Estimates from a network trained on simulations for real and hypothetical materials.

With ML-r²SCAN, we obtain for BaLa4Ag5 [P4/mmm] a reflectivity at 450 nm of 46.1 %. With ML-r²SCAN, we obtain for HfMn6P4 [P-6m2] a reflectivity at 450 nm of 47.1 %. Calculations on Ga2Ni3Se2 [#164] with ML-r²SCAN yield a reflectivity at 450 nm of 41.7 %. With ML-r2SCAN+rVV10, we obtain for AlZn3Sb3 [#115] a reflectivity at 450 nm of 53.3 %.